{"compound": "NaFe2O3", "space_group": "#11", "system": "(112) face", "method": "ML-r2SCAN+rVV10", "E_vac − E_VBM [eV]": 3.52}
{"compound": "PdO2", "space_group": "Pa-3", "system": "(201) surface", "method": "ML-DFT-r2SCAN", "E_vac − E_VBM [eV]": 6.77}
{"compound": "Ta2MnPbF14", "space_group": "P21/m", "system": "(010) surface", "method": "ML-DFT-r2SCAN", "E_vac − E_VBM [eV]": 7.18}
{"compound": "Sb3VTe4", "space_group": "#215", "system": "(100) face", "method": "ML-DFT-r2SCAN", "E_vac − E_VBM [eV]": 4.53}
{"compound": "GaAl2N3", "space_group": "#119", "system": "(114) face", "method": "ML-DFT-r2SCAN", "E_vac − E_VBM [eV]": 5.82}
{"compound": "CuP2O6", "space_group": "#15", "system": "(22-1) face", "method": "ML-DFT-r2SCAN", "E_vac − E_VBM [eV]": 7.73}
{"compound": "Hf6BeB8O25", "space_group": "#2", "system": "(-111) face", "method": "ML-DFT-r2SCAN", "E_vac − E_VBM [eV]": 7.27}
{"compound": "Lu2Mg3Zn2B2O11", "space_group": "#2", "system": "(1-10) face", "method": "ML-DFT-r2SCAN", "E_vac − E_VBM [eV]": 5.62}
{"compound": "CoCrSiO5", "space_group": "#58", "system": "(110) face", "method": "ML-DFT-r2SCAN", "E_vac − E_VBM [eV]": 6.49}
{"compound": "Mg3Ta4Sb2O18", "space_group": "#4", "system": "(100) face", "method": "ML-DFT-r2SCAN", "E_vac − E_VBM [eV]": 7.41}
{"compound": "Al3Ag3Hg3PRhS10", "space_group": "#14", "system": "(100) face", "method": "ML-DFT-r2SCAN", "E_vac − E_VBM [eV]": 5.60}
{"compound": "CsReO4", "space_group": "#141", "system": "(101) face", "method": "ML-DFT-r2SCAN", "E_vac − E_VBM [eV]": 6.86}
{"compound": "Ca3PbS4", "space_group": "#47", "system": "(011) face", "method": "ML-DFT-r2SCAN", "E_vac − E_VBM [eV]": 4.78}
{"compound": "LiCd2I6", "space_group": "#15", "system": "(110) face", "method": "ML-DFT-r2SCAN", "E_vac − E_VBM [eV]": 6.44}
{"compound": "SrCaZnN2", "space_group": "#107", "system": "(110) face", "method": "ML-DFT-r2SCAN", "E_vac − E_VBM [eV]": 3.26}
{"compound": "ZnGa2Se2S2", "space_group": "#5", "system": "(100) face", "method": "ML-r2SCAN+rVV10", "E_vac − E_VBM [eV]": 6.20}
{"compound": "BaBi3O4SeCl", "space_group": "P4/nmm", "system": "(001) surface", "method": "ML-DFT-r2SCAN", "E_vac − E_VBM [eV]": 5.17}
{"compound": "ZnSc2GeO6", "space_group": "R3", "system": "(11-23) surface", "method": "ML-DFT-r2SCAN", "E_vac − E_VBM [eV]": 6.49}
{"compound": "C2H3O3PPb", "space_group": "#148", "system": "(10-14) face", "method": "ML-r2SCAN+rVV10", "E_vac − E_VBM [eV]": 6.07}
{"compound": "La3BiTe6", "space_group": "#148", "system": "(0001) face", "method": "ML-r2SCAN+rVV10", "E_vac − E_VBM [eV]": 5.49}
{"compound": "NiP2O4", "space_group": "#135", "system": "(110) face", "method": "ML-r2SCAN+U+rVV10", "E_vac − E_VBM [eV]": 6.43}
{"compound": "CuScS2", "space_group": "#186", "system": "(10-10) face", "method": "ML-DFT-r2SCAN", "E_vac − E_VBM [eV]": 5.37}
{"compound": "Rb2CuSeI5", "space_group": "#123", "system": "(101) face", "method": "ML-DFT-r2SCAN", "E_vac − E_VBM [eV]": 5.35}
{"compound": "ZnSiO3", "space_group": "C2/c", "system": "(010) surface", "method": "ML-r2SCAN+rVV10", "E_vac − E_VBM [eV]": 7.36}